Estimates for ideal, clean interfaces

* Fm-3m HfC(100) on P6/mmm HfB2(0001): ML-estimated r2SCAN+rVV10 work of separation per unit area 3.98 J/m²